Calculated results with some random noise added

Compound  Space group  Case  Method  Remark  Result
4H-SiC  P63mc  B on C's site next to vanadium (V, which isn't a vacancy) on Si's site  approximate HSE06  -  transition level above valence band (-1/-2) 3.29 eV
zinc-blende SiGe  -  vacancy-phosphorus pair (V$_{\mathrm{Si}}$–P$_{\mathrm{Si}}$), an ordered alloy  approximate HSE06  P_Si–v_Si(-1) can rearrange into a lower defect; P_Si–v_Si(-2) can rearrange into a lower defect; P_Si–v_Si can rearrange into a lower defect  transition level above valence band (-1/-2) 0.75 eV
cubic Sc$_2$O$_3$  Ia$\bar{3}$, no. 206  nitrogen-fluorine pair (N$_{\mathrm{O}}$–F$_{\mathrm{O}}$)  approximate HSE06  -  transition level above valence band (+3/+2) 1.27 eV
cubic Y2O3  Ia-3  Al on Y's site next to Hf on Y's site  approximate HSE06  -  transition level above valence band (+2/+1) 0.45 eV